# Properties predicted by machine learning for possibly hypothetical materials

| Formula | Symmetry | Theory | Static dielectric constant |
|---|---|---|---|
| Cs2Cu3TiF12 | P21/c | ML-r2SCANh | 8.6 |